crystal, symmetry, case, theory, ionization potential [eV]
tetragonal CaTaO4 (calcium tantalum oxide), No. 141, "(114) face, from the bulk band edges", ML-HSE06, 7.9